According to ML-r²SCAN+rVV10, FeSc2TaS6 (#11) has a longitudinal sound speed of 4.85 km/s. According to ML-DFT-r2SCAN, Sc2LiGa9 (#123) has a longitudinal sound speed of 4.38 km/s. At the ML-DFT-r2SCAN level, CaYGa (#62) shows a longitudinal sound speed of 4.48 km/s. According to ML-DFT-r2SCAN, La2Cu2Co (P4/mbm) has a longitudinal sound speed of 3.41 km/s. According to ML-DFT-r2SCAN, YZrW4 (#216) has a longitudinal sound speed of 4.67 km/s. According to ML-DFT-r2SCAN, TiBi2 (Fddd) has a longitudinal sound speed of 3.50 km/s. According to ML-DFT-r2SCAN, K12EuNb2F26 (#14) has a longitudinal sound speed of 3.92 km/s. According to ML-DFT-r2SCAN, Ti4PdIn5 (#123) has a longitudinal sound speed of 4.75 km/s.